Surrogate-model predictions

| Formula | Theory | Remark | W_sep [J/m^2] |
|---|---|---|---|
| Mg(0001)/corundum-structured Al₂O₃(011̄2) | estimated r2SCAN+rVV10 | this method failed a lab check: a work of adhesion's change between two substrates | 0.91 |
| Ca(001) on AlN(10−10) (wurtzite structure) | estimated r2SCAN+rVV10 | this method failed its lab check | 1.74 |
| Hf₂Ge(112) (I4/mcm)/Cr₃C(010) (Pnma) interface | estimated r2SCAN+rVV10 | - | 5.17 |
| Co₂Al₉(101) (P2₁/c)/VP(101̄0) (P6₃/mmc) interface | estimated r2SCAN+rVV10 | - | 2.55 |
| Li(110) (Im3̄m)/RbO(001) (Immm) interface | estimated r2SCAN+rVV10 | this method failed a lab check: work of separation | 0.15 |
| CaWO₄(001) (I4₁/a)/CaNb₂O₆(010) (Pbcn) interface | estimated r2SCAN+rVV10 | - | 1.67 |
| Pr₂O₂Se(0001) (P3̄m1)/RbDyO₂(0001) (R3̄m) interface | estimated r2SCAN+rVV10 | - | 0.22 |
| Ag₅SbS₄(110) (Cmc2₁)/AgInSe₂(101) (I4̄2d) interface | estimated r2SCAN+rVV10 | - | 0.46 |
| PbF₂(110) (Fm3̄m)/CdSnAs₂(100) (I4̄2d) interface | estimated r2SCAN+rVV10 | - | 0.24 |
| Ni₂Ge(001) (Pnma)/TmAu(100) (Pm3̄m) interface | estimated r2SCAN+rVV10 | - | 3.64 |
| Fm-3m Ba2MgWO6(100) on Pbca ZnSb(100) | estimated r2SCAN+rVV10 | - | 0.55 |
| InTe(100) (Fm3̄m)/CdSiAs₂(101) (I4̄2d) interface | estimated r2SCAN+rVV10 | this method failed a lab check: work of separation | 0.33 |
| Pt₂Si(112) (I4/mmm)/Ti₅Se₄(100) (I4/m) interface | estimated r2SCAN+rVV10 | - | 1.21 |
| I41/amd Mo2N(100) on R-3m TlBiS2(10-14) | estimated r2SCAN+rVV10 | this method failed a lab check: work of separation | 2.03 |
| Fe₃Si(111) (Fm3̄m)/CsPbF₃(100) (Pm3̄m) interface | estimated r2SCAN+rVV10 | this method failed a lab check: work of separation | 1.56 |
| YPt₃(100) (Pm3̄m)/Ge(110) (Fd3̄m) interface | estimated r2SCAN+rVV10 | this method failed a lab check: work of separation | 3.83 |
| ZrGe(010) (Pnma)/Na(110) (Im3̄m) interface | estimated r2SCAN+rVV10 | - | 0.94 |
| AgBr(111) (Fm3̄m)/KErS₂(0001) (R3̄m) interface | estimated r2SCAN+rVV10 | - | 0.96 |
| Fm-3m Al(111) on C2/m CoGe(110) | estimated r2SCAN+rVV10 | - | 3.37 |
| La₂O₃(011̄1) (P3̄m1)/Na₂PtO₂(011) (Immm) interface | estimated r2SCAN+rVV10 | - | 0.57 |
| Pt₂Ge(101̄0) (P6̄2m)/RuB₂(001) (Pmmn) interface | estimated r2SCAN+rVV10 | - | 3.62 |
| MoP(101̄1) (P6̄m2)/MgTe(101̄0) (P6₃mc) interface | estimated r2SCAN+rVV10 | this method failed a lab check: work of separation | 1.23 |
| AgBr(100) (Fm3̄m)/Sb₂Se₃(100) (Pnma) interface | estimated r2SCAN+rVV10 | - | 0.38 |
| Nb₂AlC(101̄0) (P6₃/mmc)/AlP(110) (F4̄3m) interface | estimated r2SCAN+rVV10 | this method failed a lab check: work of separation | 1.26 |
| V₃Sb(100) (Pm3̄n)/Ca(100) (Fm3̄m) interface | estimated r2SCAN+rVV10 | - | 1.77 |
| Ca(111) (Fm3̄m)/NaYS₂(101̄1) (R3̄m) interface | estimated r2SCAN+rVV10 | this method failed a lab check: work of separation | 0.82 |
| Ag(110) (Fm3̄m)/ThSe₂(101) (Pnma) interface | estimated r2SCAN+rVV10 | this method failed a lab check: work of separation | 0.86 |
| Bi(011̄2) (R3̄m)/InBO₃(101̄4) (R3̄c) interface | estimated r2SCAN+rVV10 | this method failed a lab check: work of separation | 0.39 |
| Mo₃Ga(110) (Pm3̄n)/AlInAs₂(112) (P4̄m2) [zincblende (110)] interface | estimated r2SCAN+rVV10 | this method failed a lab check: work of separation | 2.99 |
| NaI(110) (Fm3̄m)/BeO(112̄0) (P6₃mc) interface | estimated r2SCAN+rVV10 | - | 0.3 |
| FeRh(110) (Pm3̄m)/La₁₀Si₈O₃(101̄0) (P6/mmm) interface | estimated r2SCAN+rVV10 | - | 2.5 |
| Nb₄O₅(100) (P4₂/nmc)/Tm(101̄1) (P6₃/mmc) interface | estimated r2SCAN+rVV10 | - | 3.67 |